orthorhombic SrRhAg (Imma) by ML-r2SCAN → total DOS at the Fermi energy 0.69 per eV per atom